Approximate values from a learned model for possibly hypothetical materials

- Ag$_4$Cu$_{15}$Ga$_6$Ti$_4$Y$_6$ (P2$_1$/m, monoclinic): ML-r²SCAN average sound velocity 2.91 km s⁻¹